Estimates, from a fitted model

Columns: ML-estimated band gap E_g [eV]; ML-estimated dielectric constant
B0.01C0.99 (Fd-3m): 5.2 5.7
BiCr2NaO8: 2.1 21.9
NbLi7As4: 1.4 12.1
FeGa2.27Al0.73: 0.33 37.9
NaBi5Se8: 0.53 76
Ru2Ga3Cs6I12Cl9: 1.6 6.0
TbNaSe2O6: 4.9 9.0
Rb2Gd3.7Tb0.3Cu4S9: 2.0 14.4
BaGdAgTe3: 1.4 15.6
CsZr0.33W1.67O6: 3.5 25.6
Fe2K4O5: 2.4 10.1
Na2Ge2Zn3S8: 3.2 8.5
La3InFeSe7: 1.2 17.0
PdCs2I2F4: 1.6 7.5
Ru0.776Rh0.194S2: 1.2 17.1
Cr4CaTe7: 0.27 16.9
Os2Mg2O7: 0.16 20.1
Al0.14Cd0.9Sb0.1Te0.86: 1.4 11.5
Te0.97S0.03: 0.40 40.4
WLi3BrO4: 4.9 6.3
SrNa2Ge2Se6: 2.3 10.1
CdSiAg2S4: 2.7 8.6
Eu0.9Ba0.1Cd2Sb2 (P-3m1): 0.51 22.3
Ca0.04Hg0.96S: 1.6 21.1
Rb0.1Ba0.9AgB3S6: 2.8 8.2
BaLi3MnN3: 1.0 15.1
Be4KSbO7: 5.4 8.7
ReInS4: 1.1 16.6
Ba6LaTe8 (R-3): 2.1 12.9
LaFe4P10.8As1.2 (Im-3): 0.16 30.6
Tl6SeBr4 (P4/mnc): 1.9 26.8
ZnSm2S4: 2.7 13.9